Estimates for ideal, clean interfaces

Q: What does ML-predicted r²SCAN+rVV10 give for P3221 SiO2(10-10) on Immm Na2PtO2(011)?
A: The ideal work of separation is 2.7 J m⁻².

Task: estimate the ML-predicted r²SCAN+rVV10 result for B2 HoRh (110)/cuprite Cu₂O (110) (remark: this method failed a lab check: work of separation).
Answer: ideal work of separation 2.96 J m⁻²

Q: What does ML-predicted r²SCAN+rVV10 give for cubic SnTe (111)/cubic Cs₂TeBr₆ (111)?
A: The ideal work of separation is 0.22 J m⁻².

Q: What does ML-predicted r²SCAN+rVV10 give for Pm-3m PrB6(111) on P-3m1 TiTe2(0001)?
A: The ideal work of separation is 0.5 J m⁻².

Task: estimate the ML-predicted r²SCAN+rVV10 result for P-3m1 CaCd2P2(0001) on P63mc GaN(0001)B.
Answer: ideal work of separation 1.67 J m⁻²

Q: What does ML-predicted r²SCAN+rVV10 give for fcc Cu (110)/rhombohedral AgScO₂ (0001) (remark: this method failed a lab check: work of separation)?
A: The ideal work of separation is 2.31 J m⁻².

Q: What does ML-predicted r²SCAN+rVV10 give for cubic CuI (110)/orthorhombic LaInO₃ (100)?
A: The ideal work of separation is 0.84 J m⁻².

Task: estimate the ML-predicted r²SCAN+rVV10 result for Li (110)/β-YF3-structured YF₃ (111) (remark: this method failed a lab check: a work of adhesion's change between two substrates).
Answer: ideal work of separation 1.04 J m⁻²

Q: What does ML-predicted r²SCAN+rVV10 give for cubic CoSi (100)/hexagonal Ti₂InN (0001)?
A: The ideal work of separation is 4.62 J m⁻².

Task: estimate the ML-predicted r²SCAN+rVV10 result for cubic Ca (110)/tetragonal BaO₂ (001) (remark: this method failed a lab check: work of separation).
Answer: ideal work of separation 3.01 J m⁻²

Q: What does ML-predicted r²SCAN+rVV10 give for Pm-3m ZrIr3(111) on Pnma Ni2Ge(001)?
A: The ideal work of separation is 4.33 J m⁻².

Task: estimate the ML-predicted r²SCAN+rVV10 result for Mo (110)/ζ-Fe2N-structured V₂C (110) (remark: this method has passed no lab check, and failed one on pairs that react).
Answer: ideal work of separation 4.66 J m⁻²

Q: What does ML-predicted r²SCAN+rVV10 give for L12 NbRh₃ (100)/cubic LuS (100)?
A: The ideal work of separation is 3.27 J m⁻².

Q: What does ML-predicted r²SCAN+rVV10 give for cubic BaS (100)/cubic KZnF₃ (100)?
A: The ideal work of separation is 0.76 J m⁻².

Q: What does ML-predicted r²SCAN+rVV10 give for Fd-3m LiGa(110) on P6422 TaSi2(0001)?
A: The ideal work of separation is 2.04 J m⁻².

Task: estimate the ML-predicted r²SCAN+rVV10 result for Be (0001)/rock salt-structured MgO (110) (remark: this method failed a lab check: a work of adhesion's change between two substrates).
Answer: ideal work of separation 1.79 J m⁻²